Fe(110) on TaN-ended TaN(10−11) (tungsten carbide structure) / ML-r2SCAN+rVV10 (remark: this method failed a lab check) / work of separation 3.84 J/m²
SnO2-ended BaSnO3(001) (cubic perovskite structure) with a TiN(001) overlayer / ML-r2SCAN+rVV10 (remark: this method failed a lab check) / work of separation 2.03 J/m²
CoSi2(111) (fluorite structure) with a CuPd(110) overlayer / ML-r2SCAN+rVV10 (remark: this method failed a lab check) / work of separation 3.66 J/m²
LaGaO3(100) (orthorhombic perovskite structure) with a Cd(0001) overlayer / ML-r2SCAN+rVV10 (remark: this method failed a lab check) / work of separation 0.67 J/m²
SnO(001) (litharge structure) with a CuZn(110) overlayer / ML-r2SCAN+rVV10 (remark: this method failed a lab check) / work of separation 0.92 J/m²
TaSi2(0001) (C40 structure) with a CuAu(101) overlayer / ML-r2SCAN+rVV10 (remark: this method failed a lab check) / work of separation 3.04 J/m²
TeO2(101) (paratellurite structure) with an Al3Sc(111) overlayer / ML-r2SCAN+rVV10 (remark: this method failed a lab check) / work of separation 2.84 J/m²
Ti-ended Ti2SC(0001) (211 MAX structure) with a Bi(0001) overlayer / ML-r2SCAN+rVV10 (remark: this method failed a lab check) / work of separation 1.96 J/m²
W2C(101) (ζ-Fe2N structure) with an Ir(001) overlayer / ML-r2SCAN+rVV10 (remark: this method failed a lab check) / work of separation 5.20 J/m²
ReB2(10−10) (rhenium diboride structure) with a Cu(111) overlayer / ML-r2SCAN+rVV10 (remark: this method failed a lab check) / work of separation 3.90 J/m²
Ru(0001) on YB6(111) (calcium hexaboride structure) / ML-r2SCAN+rVV10 (remark: this method failed a lab check) / work of separation 3.36 J/m²
NbO(110) (niobium monoxide structure) with a W(110) overlayer / ML-r2SCAN+rVV10 (remark: this method failed a lab check) / work of separation 3.82 J/m²
CoO-ended PtCoO2(01−11) (delafossite structure) with a NiAl(110) overlayer / ML-r2SCAN+rVV10 (remark: this method failed a lab check) / work of separation 2.68 J/m²
W2C(111) (ζ-Fe2N structure) with an Y(0001) overlayer / ML-r2SCAN+rVV10 (remark: this method failed a lab check) / work of separation 3.57 J/m²
In(101) on BaO-ended BaSnO3(001) (cubic perovskite structure) / ML-r2SCAN+rVV10 (remark: this method failed a lab check) / work of separation 0.65 J/m²
Os(0001) on Ti-ended Ti5Si3(0001) (Mn5Si3 structure) / ML-r2SCAN+rVV10 (remark: this method failed a lab check) / work of separation 4.56 J/m²
Ni(111) on Ga2O3(0001) (corundum structure) / ML-r2SCAN+rVV10 (remark: this method failed a lab check) / work of separation 1.48 J/m²
Pd(001) on Ni2Si(210) (Co2Si structure) / ML-r2SCAN+rVV10 (remark: this method failed a lab check) / work of separation 4.04 J/m²
Pd2Si(11−21) (Fe2P structure) with a Zn(0001) overlayer / ML-r2SCAN+rVV10 (remark: this method failed a lab check) / work of separation 1.98 J/m²
TiAl(101) on YF3(010) (β-YF3 structure) / ML-r2SCAN+rVV10 (remark: this method failed a lab check) / work of separation 0.55 J/m²
Zr-ended CaZrO3(010) (orthorhombic perovskite structure) with a Ru(0001) overlayer / ML-r2SCAN+rVV10 (remark: this method failed a lab check) / work of separation 1.75 J/m²
MoO3(100) (molybdite structure) with an Os(0001) overlayer / ML-r2SCAN+rVV10 (remark: this method failed a lab check) / work of separation 1.10 J/m²
SrO(001) (rock salt structure) with a Co(0001) overlayer / ML-r2SCAN+rVV10 (remark: this method failed a lab check) / work of separation 0.99 J/m²
HfSi(210) (FeB structure) with a Tl(0001) overlayer / ML-r2SCAN+rVV10 (remark: this method failed a lab check) / work of separation 1.27 J/m²
CuPd(110) on Ta3N5(110) (pseudobrookite structure) / ML-r2SCAN+rVV10 (remark: this method failed a lab check) / work of separation 1.83 J/m²
Si2N2O(010) (sinoite structure) with a NiAl(110) overlayer / ML-r2SCAN+rVV10 (remark: this method failed a lab check) / work of separation 1.91 J/m²
WSi2(101) (molybdenum disilicide structure) with a K(110) overlayer / ML-r2SCAN+rVV10 (remark: this method failed a lab check) / work of separation 1.28 J/m²
W(110) on Ta2C(01−12) (anti-CdI2 structure) / ML-r2SCAN+rVV10 (remark: this method failed a lab check) / work of separation 4.42 J/m²
WO3(−101) (monoclinic tungsten trioxide structure) with a Re(0001) overlayer / ML-r2SCAN+rVV10 (remark: this method failed a lab check) / work of separation 1.07 J/m²
CaO(001) (rock salt structure) with an Au(111) overlayer / ML-r2SCAN+rVV10 (remark: this method failed a lab check) / work of separation 0.82 J/m²
Pt(111) on MoSi2(101) (molybdenum disilicide structure) / ML-r2SCAN+rVV10 (remark: this method failed a lab check) / work of separation 4.50 J/m²
MgF2(100) (rutile structure) with a Ru(0001) overlayer / ML-r2SCAN+rVV10 (remark: this method failed a lab check) / work of separation 0.50 J/m²